Compound; Method; Remark; Result
a-Ga6Te41Se53; an ML model of a learned potential; -; specific mass 5.0 g/cc
tetragonal IrO2(110)/tetragonal K2PtCl4(100) stack; ML-r2SCAN+rVV10 with HSE06 band edges; this method failed a lab check; barrier height ΦBn 1.6 eV